(10-11) Zr3Cu3Rh8 surface (P-3m1) by ML-r²SCAN -> surface energy 2.2 J/m2